Output of a DFT surrogate

orthorhombic KAlH2 (Cmcm), temp. 300 K by ML-r²SCAN => isotopically pure lattice thermal conductivity 3.3 W/(m K)
cubic Sr2MgPo3 (Fm-3m), temperature: 300 by ML-r²SCAN => mean lattice thermal conductivity with one isotope of each element at 300 K by the Boltzmann equation in r2SCAN 1.44 W/(m K)
orthorhombic Ti7VO16 (Immm), temp. 300 K by ML-r²SCAN => isotopically pure lattice thermal conductivity 5.0 W/(m K)
monoclinic MnBe3Cr6Fe2O16 (C2/c), temp. 300 K by ML-r2SCAN+U => isotopically pure lattice thermal conductivity 20.2 W/(m K)